Surrogate-model predictions

Compound & Functional & Remark & Work of separation [J/m²] \\
\hline
CuMnAs(001) on a WO$_{3}$(001) substrate & estimated r²SCAN+rVV10 & this method failed a lab check: work of separation & 1.23 \\
Pnma HfSi(001) on Fm-3m Th(100) & estimated r²SCAN+rVV10 & - & 2.55 \\